Machine-learning estimates, not calculations

{"compound": "film of Cr(110) on HfSi(111)", "method": "ML-predicted r2SCAN+rVV10", "remark": "this method has passed no lab check, and failed one on pairs that react", "work of separation [J/m²]": 3.6}
{"compound": "TiSi2(001) [Cmcm] on an orthorhombic BaZnF4(010) substrate", "method": "ML-predicted r2SCAN+rVV10", "remark": "this method failed a lab check: work of separation", "work of separation [J/m²]": 0.5}
{"compound": "cubic ScPt3(100) on a W(100) [Im-3m] substrate", "method": "ML-predicted r2SCAN+rVV10", "work of separation [J/m²]": 5.2}
{"compound": "hexagonal YCu5(0001) on a hexagonal YB2(10-10) substrate", "method": "ML-predicted r2SCAN+rVV10", "work of separation [J/m²]": 4}
{"compound": "tetragonal W2B(211) on a hexagonal MgB2(10-10) substrate", "method": "ML-predicted r2SCAN+rVV10", "work of separation [J/m²]": 5.4}
{"compound": "cubic Co(111) on a tetragonal PdS(001) substrate", "method": "ML-predicted r2SCAN+rVV10", "remark": "this method failed a lab check: work of separation", "work of separation [J/m²]": 2.6}
{"compound": "I41/amd YSi2(101) on Fddd RuAl2(101)", "method": "ML-predicted r2SCAN+rVV10", "remark": "this method failed a lab check: work of separation", "work of separation [J/m²]": 2.5}
{"compound": "tetragonal Sn(110) on a cubic YH2(111) substrate", "method": "ML-predicted r2SCAN+rVV10", "work of separation [J/m²]": 1.4}
{"compound": "tetragonal PdHg(101) on a cubic Ag(110) substrate", "method": "ML-predicted r2SCAN+rVV10", "work of separation [J/m²]": 2}
{"compound": "tetragonal Pr2O2Te(101) on a tetragonal BaTiO3(100) substrate", "method": "ML-predicted r2SCAN+rVV10", "work of separation [J/m²]": 1.6}
{"compound": "hexagonal Ti3Al(0001) on a cubic Li(111) substrate", "method": "ML-predicted r2SCAN+rVV10", "work of separation [J/m²]": 2}
{"compound": "monoclinic NbSe3(001) on a cubic Y2Ti2O7(110) substrate", "method": "ML-predicted r2SCAN+rVV10", "remark": "this method failed a lab check: work of separation", "work of separation [J/m²]": 0.8}
{"compound": "tetragonal In(101) on a hexagonal NaO(10-10) substrate", "method": "ML-predicted r2SCAN+rVV10", "remark": "this method failed a lab check: work of separation", "work of separation [J/m²]": 0.8}
{"compound": "tetragonal PbTiO3(100) on an orthorhombic SrHfO3(101) substrate", "method": "ML-predicted r2SCAN+rVV10", "work of separation [J/m²]": 3.1}
{"compound": "cubic BaMoO3(110) on a tetragonal BaTiO3(100) substrate", "method": "ML-predicted r2SCAN+rVV10", "remark": "this method failed a lab check: work of separation", "work of separation [J/m²]": 1.6}
{"compound": "cubic TbZn(110) on a cubic RbH(100) substrate", "method": "ML-predicted r2SCAN+rVV10", "remark": "this method failed a lab check: work of separation", "work of separation [J/m²]": 0.8}
{"compound": "hexagonal Ta4AlC3(0001) on a tetragonal LaSF(001) substrate", "method": "ML-predicted r2SCAN+rVV10", "remark": "this method failed a lab check: work of separation", "work of separation [J/m²]": 2}
{"compound": "film of Pb(111) on N-ended Ta2N(−12−11)", "method": "ML-predicted r2SCAN+rVV10", "remark": "this method has passed no lab check, and failed one on pairs that react", "work of separation [J/m²]": 1.5}
{"compound": "hexagonal YSi2(10-10) on a cubic InP(100) substrate", "method": "ML-predicted r2SCAN+rVV10", "remark": "this method failed a lab check: work of separation", "work of separation [J/m²]": 1.9}
{"compound": "P63/mmc Pt2Si3(0001) on Cmcm HfTe5(010)", "method": "ML-predicted r2SCAN+rVV10", "work of separation [J/m²]": 0.8}
{"compound": "tetragonal TiAl(101) on a hexagonal NiAs(10-10) substrate", "method": "ML-predicted r2SCAN+rVV10", "work of separation [J/m²]": 2.7}
{"compound": "cubic HfIr3(100) on a cubic ZrW2(110) substrate", "method": "ML-predicted r2SCAN+rVV10", "work of separation [J/m²]": 6.4}
{"compound": "orthorhombic AgCuS(001) on a trigonal BaMg2As2(0001) substrate", "method": "ML-predicted r2SCAN+rVV10", "work of separation [J/m²]": 1.2}
{"compound": "cubic Pd3Sn(110) on a monoclinic Cu6Sn5(100) substrate", "method": "ML-predicted r2SCAN+rVV10", "work of separation [J/m²]": 2.7}